Estimated by a model fitted to DFT

## β-Si3N4 (space group P63/m), Zn on Si's site next to a vacancy of Si
surrogate hybrid DFT (HSE06) results
remark: shallow levels aren't counted
(5−/6−) thermodynamic transition level above the valence band edge: 4.15 eV

## monoclinic ZrO$_2$ (space group P2$_1$/c, no. 14), Nb dopant on a Zr site adjacent to a P dopant on a Zr site
surrogate hybrid DFT (HSE06) results
remark: shallow levels aren't counted
(1−/2−) thermodynamic transition level above the valence band edge: 4.57 eV

## wurtzite AlN (space group P63mc), W on Al's site next to interstitial Cr
estimated hybrid DFT (HSE06) results
remark: shallow levels aren't counted
(1−/2−) thermodynamic transition level above the valence band edge: 5.44 eV

## alpha-Al$_2$O$_3$, Fe dopant on an Al site adjacent to a Ge dopant on an Al site
estimated hybrid DFT (HSE06) results
remark: shallow levels aren't counted
(2+/1+) thermodynamic transition level above the valence band edge: 0.65 eV

## alpha-quartz SiO$_2$, Li interstitial adjacent to the Li interstitial
ML-hybrid DFT (HSE06) results
remark: shallow levels aren't counted
(2+/0) thermodynamic transition level above the valence band edge: 4.97 eV

## anatase (TiO$_2$), B dopant on a Ti site adjacent to a vacancy on the Ti sublattice
ML-hybrid DFT (HSE06) results
remark: shallow levels aren't counted
(1+/0) thermodynamic transition level above the valence band edge: 0.92 eV

## wurtzite GaN, Na dopant on a Ga site adjacent to a N self-interstitial
estimated hybrid DFT (HSE06) results
remark: shallow levels aren't counted
(1+/0) thermodynamic transition level above the valence band edge: 1.24 eV

## diamond (C), substitutional Al dopant adjacent to the Cr interstitial
ML-hybrid DFT (HSE06) results
remark: shallow levels aren't counted
(0/1−) thermodynamic transition level above the valence band edge: 4.77 eV